ML estimates for real and hypothetical materials:

At the ML-r2SCAN shifted to the HSE06 gap+SOC level, Ba3SrPa2O9 [P-3m1] shows an estimated absorption onset relative to the band gap of 0.531 eV. At the ML-r2SCAN+rVV10 shifted to the HSE06 gap level, InAu2GeSeS3 [P1] shows an estimated absorption onset relative to the band gap of 0.402 eV. At the ML-r2SCAN+rVV10 shifted to the HSE06 gap level, KPdPSe4 [P42/mnm] shows an estimated absorption onset relative to the band gap of 0.538 eV. At the ML-r2SCAN shifted to the HSE06 gap+SOC level, NaLa3O4Cl2 [Amm2] shows an estimated absorption onset relative to the band gap of 0.503 eV.